Learned estimates of DFT results (not simulated directly)

Q: What does ML-r²SCAN+rVV10 with HSE06 band edges give for a film of carbon(111) [Fd-3m] on MgTe2O5(010) [Pbcn]?
A: The valence band offset E_v(C) − E_v(MgTe2O5) is -0.7 eV.

Task: estimate the ML-r²SCAN+rVV10 with HSE06 band edges result for a film of alumina(0001) [R-3c] on cobalt aluminate (111) [Fd-3m].
Answer: valence band offset E_v(Al2O3) − E_v(CoAl2O4) -1.6 eV